Estimated by a model fitted to DFT

Compound & Space group & Case & Method & Migration barrier [eV] \\
\hline
diamond-cubic silicon & No. 227 & interstitial Ag (Ag_i) diffusion, neutral & ML-estimated DFT-r2SCAN & 0.34 \\
monoclinic hafnium dioxide & No. 14 & diffusion of O-site N via O vacancies, +1 charge state & ML-DFT-HSE06 & 2.31 \\
zinc blende ZnS & No. 216 & diffusion of Zn-site Ti via Zn vacancies, neutral & ML-estimated DFT-r2SCAN & 1.49 \\
wurtzite beryllia & No. 186 & interstitial Sb (Sb_i) diffusion, +1 charge state & ML-estimated DFT-HSE06 & 1.68 \\
bixbyite indium sesquioxide & No. 206 & interstitial W (W_i) diffusion, +3 charge state & estimated DFT-r2SCAN & 1.71 \\
AlAs & F-43m & Au migration by the interstitial mechanism, zinc-blende, charge -1 & ML-estimated DFT-r2SCAN & 0.87 \\
bcc molybdenum & No. 229 & diffusion of Mo-site B via Mo vacancies & ML-predicted DFT-r2SCAN & 1.38 \\
zinc blende ZnTe & No. 216 & interstitial As (As_i) diffusion, neutral & surrogate DFT-HSE06 & 0.4 \\